Properties predicted by machine learning for possibly hypothetical materials:

When a film of Cr (110) on SnO2 (100) (rutile type) is calculated with ML-r²SCAN+rVV10 with HSE06 band edges, the Ec − EF at the interface is -0.54 eV.
We ran ML-PBEsol on the (001) surface of Sc4KN5 [I4/mmm] and found that its E_surf is 0.34 J/m^2.